Machine-learning estimates for real and hypothetical materials (not first-principles results)

According to ML-r2SCAN, Au9Ga3Cd2Ba3S16 (No. 20) (remark: without LO-TO splitting) has an ω_max(Γ) of 392 1/cm.
At the ML-r2SCAN level, Ac(CN2)F (Cmcm) (remark: without LO-TO splitting) shows an ω_max(Γ) of 2100 1/cm.
At the ML-r²SCAN+rVV10 level, Li2SrSe2 (No. 164) (remark: without LO-TO splitting) shows an ω_max(Γ) of 345 1/cm.
According to ML-r²SCAN0, Mg(BrO3)2·H2O (No. 14) (remark: without LO-TO splitting) has an ω_max(Γ) of 3775 1/cm.
According to ML-r2SCAN, Sn5Ti3Hf2O15 (No. 25) (remark: without LO-TO splitting) has an ω_max(Γ) of 788 1/cm.
At the ML-r²SCAN+U level, Nb2TiO4 (No. 8) (remark: without LO-TO splitting) shows an ω_max(Γ) of 660 1/cm.
At the ML-r²SCAN+U level, FeCaO2 (No. 166) (remark: without LO-TO splitting) shows an ω_max(Γ) of 509 1/cm.
At the ML-r²SCAN+U level, Fe2CrPuO8 (No. 62) (remark: without LO-TO splitting) shows an ω_max(Γ) of 788 1/cm.
At the ML-r2SCAN level, CrPdBa2O6 (No. 164) (remark: without LO-TO splitting) shows an ω_max(Γ) of 681 1/cm.
According to ML-r²SCAN+U, PbGe2O6 (No. 136) (remark: without LO-TO splitting) has an ω_max(Γ) of 791 1/cm.
At the ML-r²SCANh level, ScAgS2 (No. 62) (remark: without LO-TO splitting) shows an ω_max(Γ) of 378 1/cm.
According to ML-HSE06, Y4Pa3Pt2BrO18 (P3) (remark: without LO-TO splitting) has an ω_max(Γ) of 762 1/cm.